Estimates for ideal, clean interfaces

formula & method & remark & result \\
\hline
Nb(110)/Sr(0001) stack & ML-r²SCAN+rVV10 & - & work of interfacial separation 1.79 J/m^2 \\
Pt$_{3}$Ge(112)/BaSe(100) stack & ML-r²SCAN+rVV10 & this method failed a lab check: work of separation & work of interfacial separation 1.29 J/m^2 \\
Mo(110)/SrHfO$_{3}$(001) interface & ML-r²SCAN+rVV10 & this method failed a lab check: a work of adhesion's change between two substrates & work of separation (WoS) 1.94 J/m^2 \\
P4/mmm CuAu(101) on P6/mmm TiB2(10-12) & ML-r²SCAN+rVV10 & - & work of interfacial separation 3.08 J/m^2 \\
Pt(111)/SrMoO$_{3}$(110) interface & ML-r²SCAN+rVV10 & this method has passed no lab check, and failed one on pairs that react & work of separation (WoS) 2 J/m^2 \\
Pt$_{2}$Ge$_{3}$(001)/Ho(10-10) stack & ML-r²SCAN+rVV10 & - & work of interfacial separation 3.41 J/m^2 \\
CoSi$_{2}$(110)/MnIr(112) stack & ML-r²SCAN+rVV10 & - & work of interfacial separation 4.26 J/m^2 \\
B$_{13}$C$_{2}$(01-15)/Ir(111) stack & ML-r²SCAN+rVV10 & - & work of interfacial separation 4.47 J/m^2 \\
TlAgTe(001)/MnTiO$_{3}$(0001) stack & ML-r²SCAN+rVV10 & - & work of interfacial separation 0.85 J/m^2 \\
Ni(001)/Mo$_{2}$C(101) interface & ML-r²SCAN+rVV10 & this method has passed no lab check, and failed one on pairs that react & work of separation (WoS) 4.26 J/m^2 \\
Ag$_{2}$F(01-11)/CuGaO$_{2}$(01-12) stack & ML-r²SCAN+rVV10 & this method failed a lab check: work of separation & work of interfacial separation 1.51 J/m^2 \\
Im-3m Nb(110) on P-3m1 Co2AlSi2(01-11) & ML-r²SCAN+rVV10 & - & work of interfacial separation 3.83 J/m^2 \\
WSi$_{2}$(001)/SrMg(111) stack & ML-r²SCAN+rVV10 & - & work of interfacial separation 2.41 J/m^2 \\
I-42m Cu2ZnGeS4(110) on R-3c NaNO3(10-14) & ML-r²SCAN+rVV10 & - & work of interfacial separation 0.19 J/m^2 \\
P-3m1 Co2AlSi2(0001) on P-6m2 LiPd(0001) & ML-r²SCAN+rVV10 & - & work of interfacial separation 3.1 J/m^2 \\
Cu$_{2}$GeSe$_{3}$(010)/CaTiO$_{3}$(001) stack & ML-r²SCAN+rVV10 & - & work of interfacial separation 0.91 J/m^2 \\
ZrRh$_{3}$(111)/MoSe$_{2}$(0001) stack & ML-r²SCAN+rVV10 & this method failed a lab check: work of separation & work of interfacial separation 1.8 J/m^2 \\
HoRh(110)/CaZn$_{2}$As$_{2}$(10-11) stack & ML-r²SCAN+rVV10 & this method failed a lab check: work of separation & work of interfacial separation 1.69 J/m^2 \\
Pnma SrRuO3(100) on P4/mbm Ta3B2(110) & ML-r²SCAN+rVV10 & - & work of interfacial separation 3.47 J/m^2 \\
Sr(001)/N-terminated tungsten carbide-structured TaN(10−12) interface & ML-r²SCAN+rVV10 & this method has passed no lab check, and failed one on pairs that react & work of separation (WoS) 1.96 J/m^2 \\
Bi$_{2}$Ir$_{2}$O$_{7}$(111)/YIr$_{2}$(100) stack & ML-r²SCAN+rVV10 & - & work of interfacial separation 2.85 J/m^2 \\
CrB(111)/WC(10-11) stack & ML-r²SCAN+rVV10 & - & work of interfacial separation 4.33 J/m^2 \\
Cmcm Nb2B3(010) on Ia-3 La2O3(110) & ML-r²SCAN+rVV10 & this method failed a lab check: work of separation & work of interfacial separation 1.55 J/m^2 \\
Sb(0001)/Mo$_{2}$N(100) interface & ML-r²SCAN+rVV10 & this method has passed no lab check, and failed one on pairs that react & work of separation (WoS) 1.46 J/m^2 \\